Properties predicted by machine learning for materials that may not exist:

ML-r2SCAN+rVV10 run on H4 Li1 N2 Rb1 (P-1) finished: hole mass = 3.5 m_e
ML-r2SCAN+U run on Co1 Mo1 O6 Te1 (P42nm) finished: hole mass = 6.1 m_e
ML-r2SCAN+rVV10 run on (NH4)2SiF6 (P63mc) finished: hole mass = 14.7 m_e
ML-r2SCAN+U run on Mo3 O12 Rh2 (R-3) finished: hole mass = 6.8 m_e
ML-r2SCAN meta-GGA run on Li6 O4 (C2/m) finished: hole mass = 2.73 m_e
ML-r2SCAN meta-GGA run on Rb6Na2Tl4Sb4O13 (I-42m) finished: hole mass = 1.71 m_e
ML-r2SCAN meta-GGA run on Li2 Na7 P7 S15 Se7 (C2/m) finished: hole mass = 2.86 m_e
ML-r2SCAN meta-GGA run on Ag1 F6 K1 Tc1 (P-31c) finished: hole mass = 24.3 m_e
ML-r2SCAN+rVV10 run on As2 Ba6 Cl3 P1 (C2/m) finished: hole mass = 4.8 m_e
ML-r2SCAN+rVV10 run on Fr4 I16 Na2 Sn1 Y2 (Fm-3m) finished: hole mass = 1.30 m_e
ML-r2SCAN+rVV10 run on Au6H6Cl3N (P21/m) finished: hole mass = 0.77 m_e
ML-r2SCAN+U run on Na2CaPuO6 (R3) finished: hole mass = 14.1 m_e